Surrogate-model predictions

Interstitial H next to interstitial Li in alpha-Al2O3 in R-3c was studied in estimated hybrid DFT (HSE06) (remark: shallow levels aren't counted), where its (0/2-) defect level above the top of the valence band equals 8.09 eV. Within estimated hybrid DFT (HSE06), a C–Li defect pair (C_O–Li_i) in baddeleyite (ZrO2) (remark: shallow levels aren't counted) is found to have a (1+/1-) defect level above the top of the valence band of 2.73 eV. Within ML-hybrid DFT (HSE06), a Cd–Mn defect pair (CdHf–MnHf) in monoclinic HfO2 (remark: shallow levels aren't counted) is found to have a (3-/4-) defect level above the top of the valence band of 3.38 eV.